Estimates, from a fitted model

Columns: ML-estimated atomic volume [Å³]; ML-estimated Debye temperature Θ_D [kelvins]; ML-estimated maximum zone-centre phonon frequency [cm-1]; ML-estimated melting point [kelvins]; ML-estimated nanoindentation hardness [HV]
NaLiAl2Se4, 24.1 230 411 1118 176
La5Ge2Si2, 28.4 240 279 1600 382
V6H7Cu2N2Br, 9.25 490 1466 1274 540
LiBS9C2N, 21.7 230 1643 512 173
AlRb2Si4Ag7O12F4, 14.28 280 1058 1169 391
monoclinic Li3VHOF7 (C2/c), 10.79 380 1470 619 197
PH6CN2ClO2, 10.44 320 3325 453 84
Ti2FeLa, 20.0 240 262 1144 330